Q: What does ML-r2SCAN give for manganese palladium fluoride (Mn2PdF6) (P-42m, #111)?
A: The bulk modulus is 89 GPa.

Q: What does ML-r2SCAN give for the intermetallic In8Cd (001) surface (I4/mmm, #139)?
A: The work function is 4.0 eV.

Q: What does ML-r2SCAN+rVV10 give for intermetallic Sc2IrAu8 (P4/mmm, #123)?
A: The estimated band gap is 0.0 eV.

Q: What does ML-r2SCAN+rVV10 give for amorphous Zr42La22Hf19Si17 oxide (remark: a learned potential made the glass)?
A: The formation energy is -3.6 eV/atom.